Compound  Functional  Remark  Result
Fm-3m GeTe(110) on I-42d CuInS2(110)  ML-r2SCAN+rVV10 with HSE06 band edges  -  conduction band offset (GeTe relative to CuInS$_2$) -0.01 eV
BN (110) [F$\bar{4}$3m]/MnF$_2$ (100) [P4$_2$/mnm] heterointerface  ML-r2SCAN+rVV10 with HSE06 band edges  -  conduction band offset (BN relative to MnF$_2$) 1.16 eV
SrAgP (10$\bar{1}$4) [P6$_3$/mmc]/LaGaO$_3$ (001) [Pnma] heterointerface  ML-r2SCAN+rVV10 with HSE06 band edges  -  conduction band offset (SrAgP relative to LaGaO$_3$) -0.74 eV
RbNdS$_2$ (0001) [R$\bar{3}$m]/Ge (111) [Fd$\bar{3}$m] heterointerface  ML-r2SCAN+rVV10 with HSE06 band edges  4f levels left out  conduction band offset (RbNdS$_2$ relative to Ge) 1.92 eV
K$_3$P (0001) [P6$_3$/mmc]/Cu$_2$ZnSiTe$_4$ (110) [I$\bar{4}$2m] heterointerface  ML-r2SCAN+rVV10 with HSE06 band edges  -  conduction band offset (K$_3$P relative to Cu$_2$ZnSiTe$_4$) 0.26 eV
P63/mmc BaAgP(10-10) on P63mc GaN(10-10), fit 2  ML-r2SCAN+rVV10 with HSE06 band edges  -  conduction band offset (BaAgP relative to GaN) -0.33 eV
ZnTe (110) [F$\bar{4}$3m]/Ba$_3$P$_4$ (100) [Fdd2] heterointerface  ML-r2SCAN+rVV10 with HSE06 band edges  -  conduction band offset (ZnTe relative to Ba$_3$P$_4$) 0.60 eV
Pnnm InS(100) on Pnma Sr2Si(100)  ML-r2SCAN+rVV10 with HSE06 band edges  -  conduction band offset (InS relative to Sr$_2$Si) -0.64 eV